According to ML-r2SCAN+rVV10, glassy AlHfLuOx (Al:Hf:Lu = 60:29:11) (remark: a learned potential made the glass) has a formation energy per atom of -3.4 eV/atom. According to ML-r2SCAN+rVV10 with HSE06 band edges, 1L WSSe (S side down) on a TiN (110) electrode (remark: this method failed a lab check) has a Schottky barrier to the conduction band of 0.3 eV. According to ML-r2SCAN+rVV10 with HSE06 band edges, La (001) deposited on ZrSiO4 (101) has a Schottky barrier to the conduction band of 1.6 eV. At the ML-r2SCAN+rVV10 with HSE06 band edges level, the tetragonal TlInSe2 (100)/cubic GaSb (110) interface shows a valence band offset Ev(TlInSe2) − Ev(GaSb) of -1.1 eV. According to ML-DFT (r2SCAN), Sm2(CN2)3 (space group C2/m) has a κL (avg., isotopically pure, 300 K, r2SCAN-BTE) of 8 W/m·K. According to ML-DFT (r2SCAN), Sc2TaMo3 (space group R-3m) has a bulk elastic modulus of 158 GPa. At the ML-r2SCAN+rVV10 with HSE06 band edges level, sulfur-site fluorine (F_S) in ordered GeSe0.75S0.25 (space group P-1) (remark: further charges may be stable) shows a (0/-) level relative to the valence band maximum of 1.0 eV. According to ML-HSE06 on a learned potential's paths, interstitial strontium diffusion in Sr2Ge3O8 (space group P4332) (ion charge: 2, path: the easiest) has a diffusion barrier of 1.3 eV. According to ML-DFT (r2SCAN), V4MoRu5Rh2 (space group R-3m) has an estimated energy gap of 0.0 eV. According to ML-r2SCAN with HSE06 band edges, ScPt on ZnO(0001) (remark: this method failed a lab check) has a Schottky barrier to the conduction band of -0.6 eV. At the ML-r2SCAN+rVV10 with HSE06 band edges level, 1L SnO on an In (001) electrode (remark: this method failed a lab check) shows a Schottky barrier to the conduction band of 1.7 eV. At the ML-r2SCAN with HSE06's shift level, amorphous Ta26Te57Se17 (remark: a learned potential made the glass; this method failed a lab check) shows an estimated Tauc optical gap of 1.2 eV. According to ML-r2SCAN+rVV10 with HSE06 band edges, Ta (110) deposited on LaAlO3 (10−14) has a Schottky barrier to the conduction band of 1.1 eV. According to ML-r2SCAN+rVV10, 1L SnSe2 on a HfN (100) electrode has an unrelaxed work of separation W_sep of 3.0 J m⁻². According to ML-DFT (r2SCAN), the Mg-Zr-Pt compound Mg2ZrPt5 (space group I4/mmm) has an estimated energy gap of 0.0 eV. According to ML-r2SCAN with HSE06 band edges, the Ti3SiC2/β-Ga2O3 (001) contact (remark: this method failed a lab check) has a Schottky barrier to the conduction band of -0.1 eV. According to ML-r2SCAN with HSE06's shift, glassy BAlBaOx (B:Al:Ba = 47:37:16) (remark: a learned potential made the glass; this method failed a lab check) has an estimated Tauc optical gap of 6.5 eV. At the ML-r2SCAN+rVV10 level, ordered ZnTe0.5S0.5 (space group Pna21) shows a shear modulus G of 30 GPa. At the ML-r2SCAN+D3 level, glassy Ga–Sb–Te–Se (13 at.% Ga, 4 at.% Sb, 46 at.% Te and 37 at.% Se) (remark: a learned potential made the glass) shows an estimated band gap Eg excluding band-tail states of 1.0 eV. According to ML-r2SCAN with HSE06's shift, glassy Si-Mg-B-O-N (cation ratio Si:Mg:B = 82:15:3, N/(N+O) = 0.05) (remark: a learned potential made the glass; this method failed a lab check) has an estimated Tauc optical gap of 6.5 eV. According to ML-DFT (r2SCAN), melt-quenched amorphous Ga–Ni (62 at.% Ga and 38 at.% Ni) (remark: a learned potential made the glass) has a density ρ of 7.4 g/cc. According to ML-DFT (r2SCAN), the (01-12) face of zirconium boride (Zr5B3) (space group P3m1) has a WF of 3.4 eV. At the ML-RPBE level, the (10-14) face of uranium zirconium carbide (UZrC2) (space group R-3m) shows a ΔE_H (RPBE) of -0.3 eV. At the ML-hybrid DFT (HSE06) level, a (1 0 0)-oriented ordered Cd0.25Zn0.75Se surface (space group P-43m) (from the bulk band edges) shows an E_vac − E_VBM of 6.0 eV.